Neural-network predictions.

Formula, Symmetry, Method, Result
ordered Cs2Sn0.875Ge0.125Se3, No. 148, ML-r²SCAN+rVV10, shear modulus 7 GPa
H11C2S4N3, P-1, ML-r²SCAN+rVV10, hole effective mass m_p* 4 m0